# Output of a DFT surrogate for materials that may not exist (not simulated directly)

HgMg24O32Zn7 in P21
functional: ML-DFT (r2SCAN)
elastic shear modulus: 89 GPa

AuCa4Mg in P-3m1
functional: ML-DFT (r2SCAN)
heat of formation: -0.30 eV atom⁻¹

cubic TmMg(110) on a hexagonal AlN(11-20) substrate
functional: ML-r2SCAN+rVV10 with HSE06 band edges
remark: this method failed a lab check; 4f levels left out
Ec − EF at the interface: 2.46 eV

AuCaPtSr in Amm2
functional: ML-DFT (r2SCAN)
incompressibility: 54 GPa

SrAuAl6 in P4/mmm, (001) surface
functional: ML-DFT (r2SCAN)
E_surf: 1.14 J m-2

amorphous Al92Fe8 oxide
functional: ML-r2SCAN+rVV10
remark: a learned potential made the glass
elastic modulus: 159 GPa

InAlAs2(110)–MoN interface
functional: ML-DFT (r2SCAN)
interfacial energy γ: -2.47 J m-2

C2/c MgGeO3(110) on P63/mmc WSe2(0001)
functional: ML-r2SCAN+rVV10
remark: this method failed a lab check
ideal work of separation: 0.32 J m-2

C2Nb3 in P-3m1, (10-12) face
functional: ML-DFT (PBEsol)
work function Φ: 3.87 eV

orthorhombic ThSe2(100)/trigonal Pr2O3(01-11) heterojunction, fit 2
functional: ML-r2SCAN+rVV10 with HSE06 band edges
remark: 4f levels left out
VBM of the film relative to the substrate: 1.37 eV

Pb(001) on ZnAl2O4(001) (spinel structure)
functional: ML-r2SCAN+rVV10
remark: this method failed a lab check
ideal work of separation: 0.41 J m-2

Pt(001) bonded to CuAlO2(01−12) (delafossite type)
functional: ML-r2SCAN+rVV10
remark: this method failed a lab check
ideal work of separation: 1.51 J m-2

Fm-3m Li2Te(111) on F-43m AlP(110)
functional: ML-r2SCAN+rVV10
remark: this method failed a lab check
ideal work of separation: 0.40 J m-2

Ba6RuSb2 in Amm2
functional: ML-r2SCAN+rVV10, quasi-harmonic to first order
direction-averaged linear expansion coefficient αL(300 K) computed with the r2SCAN functional: 16.5 ×10⁻⁶ K⁻¹

Hf in P63/mmc, dilute Sb impurity
functional: ML-DFT (r2SCAN)
solution enthalpy referenced to the pure solute element: -0.86 eV

Sc6Sn7Te16Zn in F222
functional: ML-r2SCAN+D4
incompressibility: 41.6 GPa